Estimates for ideal, clean interfaces

Na<sub>3</sub>OCl (110) (Pm-3m) covered by Ga<sub>2</sub>Se<sub>3</sub> (010) (Cc)
functional: ML-r2SCAN+rVV10
ideal work of separation: 0.82 J m⁻²

XeF<sub>4</sub> (10-2) (P2<sub>1</sub>/c) covered by Mg<sub>2</sub>GeO<sub>4</sub> (110) (Fd-3m)
functional: ML-r2SCAN+rVV10
ideal work of separation: 1.79 J m⁻²

PtS (101) (P4<sub>2</sub>/mmc) covered by PrHg (100) (Pm-3m)
functional: ML-r2SCAN+rVV10
remark: this method failed a lab check: work of separation
ideal work of separation: 3.02 J m⁻²

CrN (100) (Fm-3m) covered by ZrSiO<sub>4</sub> (110) (I4<sub>1</sub>/amd)
functional: ML-r2SCAN+rVV10
ideal work of separation: 1.26 J m⁻²

AlInP<sub>2</sub> (112) (P-4m2) [zincblende (110)] covered by Hf<sub>2</sub>S (0001) (P6<sub>3</sub>/mmc)
functional: ML-r2SCAN+rVV10
remark: this method failed a lab check: work of separation
ideal work of separation: 2.79 J m⁻²

F-43m BAs(100) on Pa-3 MgSe2(100)
functional: ML-r2SCAN+rVV10
ideal work of separation: 1.08 J m⁻²

Im-3m Mo(100) on P6/mmm LaCu2(10-11)
functional: ML-r2SCAN+rVV10
ideal work of separation: 3.1 J m⁻²

PdCoO<sub>2</sub> (01-15) (R-3m) covered by TaB (111) (Cmcm)
functional: ML-r2SCAN+rVV10
ideal work of separation: 3.98 J m⁻²

Si<sub>2</sub>N<sub>2</sub>O (010) (Cmc2<sub>1</sub>) covered by PrB<sub>6</sub> (111) (Pm-3m)
functional: ML-r2SCAN+rVV10
remark: this method failed a lab check: work of separation
ideal work of separation: 1.89 J m⁻²

Cmcm CaPtO3(011) on C2/m AlNbO4(110)
functional: ML-r2SCAN+rVV10
ideal work of separation: 1.51 J m⁻²

CoB (001) (Pnma) covered by Lu (0001) (P6<sub>3</sub>/mmc)
functional: ML-r2SCAN+rVV10
ideal work of separation: 4.45 J m⁻²

scheelite-structured CaMoO<sub>4</sub> (001) with a Pt<sub>3</sub>Sn (111) overlayer
functional: ML-r2SCAN+rVV10
remark: this method failed a lab check: a work of adhesion's change between two substrates
ideal work of separation: 0.56 J m⁻²